Surrogate-model predictions

Within ML-r2SCAN, the -5 state of vacancy-mediated In_Zr (V_Zr partner) in ZrO2 (tetragonal) is found to have a rate-limiting migration barrier of 2.68 eV.
Within estimated HSE06, the interstitial Ti atom, q = 0 in ZnO (P63mc) (wurtzite) is found to have a diffusion barrier of 1.21 eV.
Within ML-predicted HSE06, Co in interstitial configuration carrying total charge 0 in SiC (3C) is found to have a migration barrier of 1.8 eV.
The +1 state of F interstitial in TiO2 (I41/amd) (anatase) was studied in ML-r2SCAN, where its migration barrier equals 1.63 eV.
Within ML-predicted r2SCAN, vanadium interstitial migration in AlAs (aluminium arsenide) (neutral) is found to have a migration barrier of 1.42 eV.
Within ML-predicted r2SCAN, gallium hopping via vacancies in InP (F-43m) (zinc-blende, on P's site, paired with a vacancy of P, charge -1) is found to have an energy barrier for diffusion (excluding formation) of 2.27 eV.
Within ML-r2SCAN, Si migration by the interstitial mechanism in HfO2 (P21/c) (monoclinic, charge -2) is found to have an energy barrier for diffusion (excluding formation) of 2.03 eV.
Within estimated r2SCAN, Cr_Cu bound to a nearest-neighbour Cu vacancy in fcc Cu is found to have an activation energy for migration of 0.74 eV.
Within surrogate r2SCAN, vacancy-mediated vanadium diffusion on the nitrogen sublattice in WC-type TaN is found to have a migration barrier of 4.73 eV.
Within ML-predicted HSE06, the -3 state of N atom at an interstitial site in LaAlO3 (rhombohedral) is found to have a migration energy of 1.7 eV.
Within ML-predicted HSE06, Sb interstitial, q = +5 in GeO2 (α-quartz) is found to have a migration barrier of 1.66 eV.
Vacancy-mediated vanadium diffusion on the titanium sublattice in rock salt TiC (#225) was studied in estimated DFT (r2SCAN), where its migration barrier equals 5.13 eV.
Interstitially diffusing C with charge +2 in Si3N4 (β-phase) was studied in ML-r2SCAN, where its migration barrier equals 1.01 eV.
Cu atom at an interstitial site in the 0 charge state in Ge (Fd-3m) (diamond-cubic) was studied in estimated r2SCAN, where its energy barrier for diffusion (excluding formation) equals 0.11 eV.
Within ML-r2SCAN, the interstitial Mn atom, q = +1 in bixbyite Sc2O3 is found to have a migration enthalpy of 1.15 eV.
Within ML-estimated HSE06, interstitially diffusing Mn in the -1 charge state in zinc-blende BAs is found to have a kinetic barrier to long-range diffusion of 1.87 eV.
Within ML-predicted r2SCAN, mobile interstitial W [+2] in GaAs (zinc-blende) is found to have a rate-limiting migration barrier of 1.26 eV.
C substituting N and migrating via a N vacancy in charge state 0 in Si2N2O (Cmc21) (orthorhombic) was studied in ML-estimated HSE06, where its rate-limiting migration barrier equals 4.75 eV.
Interstitial S atoms, q = +1 in SiO2 (α-quartz) was studied in estimated r2SCAN, where its activation energy for migration equals 0.79 eV.
The S interstitial, q = -2 in zircon, ZrSiO4 was studied in ML-estimated r2SCAN, where its energy barrier for diffusion (excluding formation) equals 0.39 eV.
Cr atom at an interstitial site in charge state +1 in wurtzite BeO was studied in ML-estimated r2SCAN, where its migration barrier equals 1.32 eV.
The Ta_Ga-V_Ga pair carrying total charge -2 in Ga2O3 (β-phase) was studied in estimated r2SCAN, where its migration barrier equals 2.42 eV.
Within ML-r2SCAN, B on Ni moving with a neighbouring V_Ni in NiSi2 (Fm-3m) (fluorite-type) is found to have a migration barrier of 2.55 eV.
W migration by the interstitial mechanism in Cu2O (Pn-3m) (cuprite, charge +4) was studied in ML-predicted r2SCAN, where its migration energy equals 1.43 eV.
Diffusing Lu interstitials in the +3 charge state in CaF2 (Fm-3m) (fluorite-type) was studied in surrogate HSE06, where its activation energy for migration equals 2.97 eV.
Cr migration by the interstitial mechanism in WSe2 (P63/mmc) (bulk 2H, charge 0) was studied in ML-predicted r2SCAN, where its migration barrier equals 1.03 eV.
Mn interstitial in charge state 0 in AlN (P63mc) (wurtzite) was studied in estimated r2SCAN, where its migration barrier equals 1.2 eV.
Within ML-estimated HSE06, interstitial F diffusion in InGaAs2 (P-4m2) (ordered zinc-blende, charge +1) is found to have a kinetic barrier to long-range diffusion of 1.49 eV.
Within estimated HSE06, P_O + V_O complex with charge +1 in Y2O3 (bixbyite) is found to have an activation energy for migration of 1.99 eV.
Within estimated r2SCAN, I_O + V_O complex in the +1 charge state in LiTaO3 (rhombohedral) is found to have a long-range migration barrier of 3.59 eV.
The +3 state of Co_int in CdTe (F-43m) (zinc-blende) was studied in surrogate HSE06, where its diffusion barrier equals 0.83 eV.
Within ML-estimated r2SCAN, Mn_int^-1 in Si (diamond-cubic) is found to have a diffusion barrier of 0.71 eV.